ML estimates:

compound, symmetry, functional, remark, result
CaFe2Sn2, C2/m, ML-r2SCAN, -, predicted band gap 0.00 eV
LaGaO3–PbHfO3 heterointerface on a (001) AgTa0.75Nb0.25O3 substrate, -, an ML model of a dielectric-dependent hybrid with spin–orbit coupling, this method failed a lab check, electron barrier from the first layer into the second -1.59 eV
Ba4PbS5, I4, ML-r2SCAN+rVV10, -, hole mass 1.45 m_e
amorphous Te63Ti14Si14Ba9 oxide, -, ML-r2SCAN, a learned potential made the glass, static dielectric constant 18.4
amorphous Cu61Zr34Al5, -, ML-r2SCAN, a learned potential made the glass; the modulus is about 15% above a fully relaxed glass's, Young's modulus 90 GPa
La9Si6O26, P3, ML-r2SCAN, -, hole mass 12.7 m_e
YNi5B2, Immm, ML-r2SCAN, -, resistivity at 300 K 15.7 μΩ cm
In0.125Al0.875As0.6875P0.3125–AlP heterointerface on a (001) GaAs substrate, -, ML-HSE06 with spin–orbit coupling, this method failed a lab check, hole barrier from the first layer into the second 0.32 eV
amorphous Si30.9Ti6.3O39.6N23.2, -, ML-r2SCAN, a learned potential made the glass, formation energy -2.16 eV/atom
C2/m Ni3Sn4 (100) contact to F-43m ZnS (110), -, ML-r2SCAN+rVV10 with HSE06 band edges, this method failed a lab check, electron barrier 1.58 eV
amorphous Si19.5Y10.1Al6.5O63.9, -, ML-r2SCAN, a learned potential made the glass, static dielectric constant 8.1
Cu3Au (111) in contact with MgWO4 (010), -, ML-r2SCAN+rVV10 with HSE06 band edges, -, electron barrier 1.06 eV